Rough figures, taken from calculations and perturbed at random

Compound	Space group	System	Method	Remark	Result
zinc-blende GaSb	F-43m	Zn on Ga's site next to a vacancy of Ga	approximate HSE06	the host may rearrange around Zn_Ga–v_Ga(0)	(0/−2) level relative to the valence band maximum 0.29 eV
aluminum nitride (AlN)	-	Zn_Al–Zr_Al center	approximate HSE06	at or just beyond a band edge in HSE06	(−1/−2) level relative to the valence band maximum 5.71 eV
monoclinic hafnia	-	H_i–N_i center	approximate HSE06	H_i–N_i can rearrange into a lower defect	(+3/+2) level relative to the valence band maximum 1.52 eV
4H-silicon carbide	P6_3mc	Cl_C–N_i center	approximate HSE06	Cl_C–N_i(+2) is lower with its parts further apart	(+2/0) level relative to the valence band maximum 1.43 eV
α-Al2O3	R-3c	La on Al's site next to Mg on Al's site	approximate HSE06	the host may rearrange around La_Al–Mg_Al(+1)	(+1/0) level relative to the valence band maximum 0.73 eV
ZnTe	F-43m	N on Te's site next to a vacancy of Zn	approximate HSE06	N_Te–v_Zn can rearrange into a lower defect	(0/−1) level relative to the valence band maximum 0.31 eV
β-silicon nitride	-	point defect Hf_Si	approximate HSE06	some electrons of Hf_Si(-2) may be the host's own	(−1/−2) level relative to the valence band maximum 4.79 eV
InGaZnO4	P2/m	W on In's site next to Zn on Ga's site, an ordered alloy	approximate HSE06	-	(+2/+1) level relative to the valence band maximum 2.5 eV
alpha-quartz germania	-	Al_Ge–N_O center	approximate HSE06	Al_Ge–N_O(+2) has rearranged away from the named sites; the host may rearrange around Al_Ge–N_O(+2)	(+2/+1) level relative to the valence band maximum 1.35 eV
bixbyite indium(III) oxide	-	N_O–Si_In center	approximate HSE06	the host may rearrange around N_O–Si_In(+2)	(+2/0) level relative to the valence band maximum 2.06 eV
zircon-type hafnium silicate	-	F_O–N_O center	approximate HSE06	F_O–N_O(+5) may not be converged; the host may rearrange around F_O–N_O(+5)	(+5/+3) level relative to the valence band maximum 0.4 eV
cubic Y2O3	Ia-3	F on O's site next to Si on Y's site	approximate HSE06	-	(+3/+2) level relative to the valence band maximum 0.13 eV